These calculated values have been blurred a little, so none is exact

HfO2 (space group Pca21), Mg on Hf's site next to Si on Hf's site / approximate DFT-HSE06 (remark: some electrons of Mg_Hf–Si_Hf(-4) may be the host's own; Mg_Hf–Si_Hf(-4) may not be converged) / binding energy of the complex for Mg_Hf′′ + Si_Hf′′ → (Mg_Hf-Si_Hf)′′′′ (positive means attraction) -0.01 eV